According to an ML model of a learned potential, a-Y$_{0.42}$Si$_{0.39}$La$_{0.19}$O$_{1.191}$N$_{0.336}$ has a ρ$_{mass}$ of 4.6 g cm⁻³.